Estimated by a model fitted to DFT

ML-estimated HSE gives vanadium in an interstitial position complexed with a Hf vacancy in monoclinic HfO2 (remark: shallow levels aren't counted) a transition level ε(-/+) measured from the VBM of 1.72 eV. ML-predicted HSE06 gives As on O's site next to interstitial Li in monoclinic ZrO2 (remark: shallow levels aren't counted) a thermodynamic +6/+4 level above the valence band of 1.7 eV.